These calculated values have been blurred a little, so none is exact.

With approximate DFT-HSE06, the Em along [0 0 1] for Co migration by the interstitial mechanism in TiO2 (P42/mnm, rutile, charge +3) (remark: 1 of the search's elastic bands or relaxations gave no result, which could hide a lower path; The test that the top is a first-order saddle didn't settle; At the highest saddle the closed shell isn't the lowest electronic state; If the spin changes on the way, to 2 unpaired electrons, the barrier in r2SCAN could be as low as 1.09 eV; If the spin changes on the way, to 2 unpaired electrons, the barrier in HSE06 could be as low as 0.88 eV; If the spin changes on the way, to 4 unpaired electrons, the barrier in r2SCAN in the smaller cell could be as low as 1.37 eV) is 2.86 eV.
The value we adopt for the approximate DFT-r2SCAN energy barrier for three-dimensional migration of Ru migration by the interstitial mechanism in BeO (P63mc, wurtzite, charge +2) is 2.7 eV.
Based on approximate DFT-HSE06, the Em along [0 0 1] for Zn diffusing interstitially in rutile TiO2 (q = +2) is estimated at 0.06 eV.
Result for In diffusing interstitially in θ-Al2O3 (q = +1), approximate DFT-r2SCAN level, Em along [0 1 0]: about 1.14 eV.
For the migration energy in the (0 0 1) plane for Ag diffusing interstitially in rhombohedral LiTaO3 (q = +2, unpaired electrons: 1), the approximate DFT-r2SCAN value is 2.4 eV.
In this work, the energy barrier for three-dimensional migration for Zr diffusing interstitially in rhombohedral LaAlO3 (q = +2, unpaired electrons: 2) (remark: In HSE06 the form with 0 unpaired electrons is 0.20 eV lower, and its own barrier is 2.22 eV) at the approximate DFT-HSE06 level is 1.79 eV.
If you need the Em along [0 0 1] for Ta diffusing interstitially in ordered ferroelectric HfZrO4 (q = +2, unpaired electrons: 1), approximate DFT-r2SCAN gives 2.93 eV.
For B diffusing interstitially in bixbyite In2O3 (q = +3), the energy barrier for three-dimensional migration expected from approximate DFT-r2SCAN is about 2.02 eV.
Using approximate DFT-r2SCAN, we find that the energy barrier for three-dimensional migration for vacancy-assisted diffusion of substitutional Mn on Zr sites in rock-salt ZrN (remark: The lowest form has the vacancy as far from the guest as the definition allows, so they may repel, and be kept together only by the definition) is 3.7 eV.
In the case of Ca diffusing interstitially in cuprite Cu2O (q = +2), the energy barrier for three-dimensional migration from approximate DFT-r2SCAN is 0.24 eV.
Approximate DFT-r2SCAN puts the migration energy in the (0 0 1) plane for La diffusing interstitially in GaN (q = +3) (remark: In r2SCAN a form with the displaced host atom further from the guest, or the host further rearranged, lies up to 0.8 eV below the lowest compact form) at 0.93 eV.
For Hf migration by the interstitial mechanism in CaF2 (Fm-3m, fluorite-type, charge +4) (remark: 3 of the search's elastic bands or relaxations gave no result, which could hide a lower path; In r2SCAN a form with the displaced host atom further from the guest, or the host further rearranged, lies up to 0.7 eV below the lowest compact form; The r2SCAN search in 324 sites also met a path whose top is at only about 2.3 eV), we find the approximate DFT-r2SCAN energy barrier for three-dimensional migration to be 2.75 eV.
Result for Si diffusing interstitially in ordered ferroelectric HfZrO4 (q = +4), approximate DFT-r2SCAN level, Em along [1 0 0]: 1.71 eV.
Note that the approximate DFT-HSE06 energy barrier for three-dimensional migration for Zr migration by the interstitial mechanism in Sc2O3 (Ia-3, bixbyite, charge +2) is 1.83 eV.
System: W migration by the vacancy mechanism in TiO2 (P42/mnm, rutile, on Ti's site, paired with a vacancy of Ti, charge -2); functional: approximate DFT-HSE06; Em along [0 0 1]: about 2.58 eV.
System: vanadium diffusing interstitially in β-Si3N4 (q = +2, unpaired electrons: 3); functional: approximate DFT-r2SCAN; Em along [0 0 1]: about 1.03 eV.
For P diffusing interstitially in α-quartz GeO2 (q = +5), the Em along [0 0 1] at the approximate DFT-HSE06 level of theory is 2.3 eV.
Within the approximate DFT-HSE06 approximation, the Em along [0 0 1] for Ta diffusing interstitially in α-quartz GeO2 (q = +2, unpaired electrons: 1) (remark: In r2SCAN a form with the displaced host atom further from the guest, or the host further rearranged, lies up to 0.3 eV below the lowest compact form) takes the value about 1.3 eV.
